Predictions of a model fitted to DFT for possibly hypothetical materials (not simulated directly):

glassy GeSbTe (atomic ratio Ge:Sb:Te = 19:15:66) by ML-r²SCAN+rVV10 (remark: a learned potential made the glass) → formation energy 0.0 eV/atom
glassy Hf–Al–Ga–O (19.2 at.% Hf, 12.7 at.% Al, 4.3 at.% Ga and 63.8 at.% O) by ML-r²SCAN+rVV10 (remark: a learned potential made the glass) → formation energy -3.4 eV/atom
a-CoW (atomic ratio Co:W = 56:44) by ML-DFT (r2SCAN) (remark: a learned potential made the glass) → formation energy 0.3 eV/atom
amorphous Al63Zr22Sb15 by ML-DFT (r2SCAN) (remark: a learned potential made the glass) → formation energy -0.2 eV/atom
amorphous Se50Zr38Ti12 oxide by ML-r²SCAN+rVV10 (remark: a learned potential made the glass) → formation energy -2.3 eV/atom
a-MoYTi (atomic ratio Mo:Y:Ti = 59:27:14) by ML-DFT (r2SCAN) (remark: a learned potential made the glass) → formation energy 0.3 eV/atom
amorphous Si83Ba12Te5 oxide by ML-r²SCAN+rVV10 (remark: a learned potential made the glass) → formation energy -2.9 eV/atom
amorphous Hf49Zr28Y23 oxide by ML-r²SCAN+rVV10 (remark: a learned potential made the glass) → formation energy -3.8 eV/atom